Estimates for ideal, clean interfaces

Compound & Method & Remark & Work of separation [J/m²] \\
\hline
hexagonal BN(0001)/trigonal MgAl$_2$C$_2$(0001) interface & surrogate r2SCAN+rVV10 & - & 0.32 \\
orthorhombic SrNbO$_3$(101)/cubic NaBr(100) interface & surrogate r2SCAN+rVV10 & this method failed a lab check: work of separation & 1.01 \\
orthorhombic W$_2$C(111)/rhombohedral SrZrN$_2$(10$\bar{1}$4) interface & surrogate r2SCAN+rVV10 & this method failed a lab check: work of separation & 2.9 \\
Pnma GeSe(001) on P213 RuGe(100) & surrogate r2SCAN+rVV10 & - & 1.34 \\